Estimates from a network trained on simulations for known or invented materials (not first-principles results).

compound, symmetry, method, reflectivity (550 nm) [%]
Ru₃Ga₂VAl₄Be, #160, ML-r2SCAN meta-GGA, 50
LaCuSb, P63/mmc, ML-r2SCAN meta-GGA, 47
Ni₄LaGe₂, #166, ML-r2SCAN meta-GGA, 51
BiY₂Se₂, #139, ML-r2SCAN meta-GGA, 27
CuIrLa₂C, #123, ML-r2SCAN meta-GGA, 50
RhPt₇Pd₈Zr₁₆, #74, ML-r2SCAN meta-GGA, 52
Pt₃LiSi₆, #71, ML-r2SCAN meta-GGA, 41
Sn₂In₃RhBa₃, #189, ML-r2SCAN meta-GGA, 51
Ga₄In₄ZnSb₂TeN₂, #7, ML-r2SCAN+rVV10, 44
Hf3NbN, Pm-3m, ML-r2SCAN meta-GGA, 53
NiCu₇TaZr₃, #143, ML-r2SCAN meta-GGA, 55
RuPtP, #189, ML-r2SCAN meta-GGA, 51
Sr3Tl2O7, I4/mmm, ML-r2SCAN meta-GGA, 15
YGe₂Tl₂, #63, ML-r2SCAN meta-GGA, 64
AuPt₆Pd₃Cu₆, #174, ML-r2SCAN meta-GGA, 65
V₁₂Ti₃Sc₂RbN₁₅, #67, ML-r2SCAN meta-GGA, 47
Fe₃Al₁₂Ti₈Th, #217, ML-r2SCAN meta-GGA, 54
Sc3Ga3Co, Fd-3m, ML-r2SCAN meta-GGA, 51
IrTi₂S₆, #12, ML-r2SCAN+rVV10, 34
Au₆HfSc, #25, ML-r2SCAN meta-GGA, 50
Ag₃Fe₂Ga₉La₃, #60, ML-r2SCAN meta-GGA, 57
AuPt₄AgGaZnCa₈, #99, ML-r2SCAN meta-GGA, 63
Pt₇ZrSi₂, #2, ML-r2SCAN meta-GGA, 55
Ni₂Ga₅In₃La, #157, ML-r2SCAN meta-GGA, 65
InMo₄SiC₂, #187, ML-r2SCAN meta-GGA, 49
CaZn2Sn2, I4/mmm, ML-r2SCAN meta-GGA, 59
PuSiBi₇Pd₁₆Pt₂, #139, ML-r2SCAN meta-GGA, 60
GaPt₂Mg₂Ge₃, #8, ML-r2SCAN meta-GGA, 54
Au₈Ni₁₈InPa₅, #10, ML-r2SCAN meta-GGA, 58
W₆InO₆, #162, ML-r2SCAN+U, 39
GaNi₂Si₃, #20, ML-r2SCAN meta-GGA, 49
AuFe₂Sc₆, #71, ML-r2SCAN meta-GGA, 53